Estimates, from a fitted model

Table. ML-estimated Debye temperature Θ_D [K].
TiMoNbBi3 = 216
HfFe2Ge2 = 339
YCu2Si2 = 451
OsSbBr = 220
InSi3H2Se = 258
EuMo2Si2 = 338
Cu0.26Zn0.74SeO3 = 311
Mo5Si1.42P1.58 = 401
Pt0.85Cr2Sr3.9Eu0.1 = 146
Rb3AsW12O40 = 331
La2.88Gd0.12Ni1.89Sn7 = 246
Li2CdAs3I13 = 125
CaAuSn3 = 179
LaAl4Si2O (P4/mmm) = 415
HgTe0.9S0.1 (F-43m) = 136
Ga2Ni2Ag = 304